Rough figures, taken from calculations and perturbed at random

When an oxygen interstitial beside substitutional zirconium on the silicon sublattice in α-quartz SiO2 [P3221] is calculated with approximate HSE06, the binding energy (positive if they attract) (Fermi level at the conduction band's bottom) is 0.84 eV.
We ran approximate HSE06 on Al on Zr's site next to Sc on Zr's site in baddeleyite (ZrO2) (remark: the host may rearrange around Al_Zr–Sc_Zr(0)) and found that its binding energy (positive if they attract) (Al_Zr(0) + Sc_Zr(0) → Al_Zr–Sc_Zr(0)) is 0.79 eV.
When a nearest-neighbor pair of a Zn vacancy and substitutional Sn on the Ga sublattice in crystalline InGaZnO4, with Ga and Zn ordered in rows is calculated with approximate HSE06 (remark: the host may rearrange around Sn_Ga–v_Zn(+2); a lower state of Sn_Ga–v_Zn(+2) may be missing; the host may rearrange around v_Zn(+1); a lower state of v_Zn(+1) may be missing), the binding energy (positive if they attract) (Fermi level at the valence band's top) is 0.12 eV.
When the nearest-neighbour pair of C substituting for P and S occupying one P site in zinc-blende InP is calculated with approximate HSE06, the Fermi-level-dependent binding energy at mid-gap is 0.55 eV.
We ran approximate HSE06 on the N_O substitutional defect paired with a single Si atom replacing Sc at nearest-neighbour distance in bixbyite Sc2O3 and found that its binding energy (positive if they attract) (Fermi level at the conduction band's bottom) is 0.35 eV.
When the nearest-neighbour pair of the Ag_Zn substitutional defect and Cl at a site normally held by S in zinc-blende ZnS [F-43m] is calculated with approximate HSE06, the binding energy associated with Ag_Zn(-1) + Cl_S(+1) → Ag_Zn–Cl_S(0) is 0.62 eV.
We ran approximate HSE06 on the W_Hf substitutional defect immediately neighbouring Y substituting for Hf in HfZrO4 [Pc] (an ordered alloy) and found that its neutral-state association energy is 3.09 eV.
When the S_C-Si_C pair in cubic diamond (C) is calculated with approximate HSE06, the E_B (neutral) is -0.08 eV.